Tc2Fe3N (P63mc), (10-10) surface by ML-r2SCAN => surface energy σ 2.32 J/m²
CuO6Pt2Rh(1 1 1) surface (Cmmm, No. 65) by ML-r2SCAN => surface energy σ 1.35 J/m²
AgAlCa2(1 0 0) surface (P21/m, No. 11) by ML-r2SCAN => surface energy σ 0.60 J/m²
As4O11Ta2(1 2 2) surface (P-1, No. 2) by ML-r2SCAN => surface energy σ 0.42 J/m²
CaSc2Zn2Ag5Au4 (Cmmm), (010) surface by ML-r2SCAN => surface energy σ 0.93 J/m²
Al4As3Ge(1 0 0) surface (P-4m2, No. 115) by ML-PBEsol => surface energy σ 0.80 J/m²
BaTe2Ti2(0001) surface (R-3m, No. 166) by ML-r2SCAN+rVV10 => surface energy σ 0.75 J/m²
CuMo2Tc3W(0 0 1) surface (P4/mmm, No. 123) by ML-PBEsol => surface energy σ 2.62 J/m²
P2Pt3Sr(10-10) surface (P63/mcm, No. 193) by ML-r2SCAN => surface energy σ 0.71 J/m²
YCo2P2 (I4/mmm), (110) surface by ML-r2SCAN => surface energy σ 1.51 J/m²
BCdO4Y(0 0 1) surface (Pnma, No. 62) by ML-r2SCAN => surface energy σ 0.99 J/m²
ScCrIn5 (P4/mmm), (100) surface by ML-r2SCAN => surface energy σ 0.79 J/m²
Ag6BaSrZn3(0001) surface (P-62m, No. 189) by ML-r2SCAN => surface energy σ 0.74 J/m²
CuLaN2Sr(1 0 0) surface (P4mm, No. 99) by ML-r2SCAN => surface energy σ 0.83 J/m²
Cs2AlV3Ag3 (P-3m1), (01-11) surface by ML-r2SCAN => surface energy σ 0.34 J/m²
YPt2Fe2 (I4/mmm), (001) surface by ML-r2SCAN => surface energy σ 1.70 J/m²
Na2LiTlBr4 (Cmcm), (010) surface by ML-r2SCAN+rVV10 => surface energy σ 0.24 J/m²
Sr(BF4)F (Pmn21), (121) surface by ML-r2SCAN => surface energy σ 0.34 J/m²
CoZnAs (Pnma), (210) surface by ML-r2SCAN => surface energy σ 0.77 J/m²
LaO7V2Y(0 2 1) surface (Imm2, No. 44) by ML-r2SCAN => surface energy σ 0.97 J/m²
As2Ba2Ga5Mg5Ti3(0001) surface (P-6m2, No. 187) by ML-r2SCAN => surface energy σ 0.66 J/m²
CrS6ScY2(0 1 0) surface (P21/c, No. 14) by ML-r2SCAN => surface energy σ 0.85 J/m²
AgAsMg2Se4(0 1 0) surface (Cm, No. 8) by ML-r2SCAN+rVV10 => surface energy σ 0.50 J/m²
MgO3Po(0 1 0) surface (P-1, No. 2) by ML-r2SCAN => surface energy σ 0.56 J/m²
BC8PSi8(0001) surface (P3m1, No. 156) by ML-r2SCAN+rVV10 => surface energy σ 3.36 J/m²
Ca14H4O38Ti13(1 0 -1) surface (Pm, No. 6) by ML-r2SCAN+U => surface energy σ 1.17 J/m²
inverse spinel Ga2NiO4(0 1 3) surface (Imma, No. 74) by ML-r2SCAN+U => surface energy σ 1.71 J/m²
Rh3Zn7(1 1 1) surface (Im-3m, No. 229) by ML-r2SCAN => surface energy σ 1.35 J/m²
HfTiPd4 (C2/m), (010) surface by ML-r2SCAN => surface energy σ 1.74 J/m²
Ge2Lu2O7(1 0 0) surface (Pnma, No. 62) by ML-r2SCAN => surface energy σ 1.17 J/m²
Ag3Al2Zn(0 0 1) surface (Pmmn, No. 59) by ML-r2SCAN => surface energy σ 0.86 J/m²
MgN5Y3Zr(2 0 -1) surface (Cm, No. 8) by ML-r2SCAN => surface energy σ 1.17 J/m²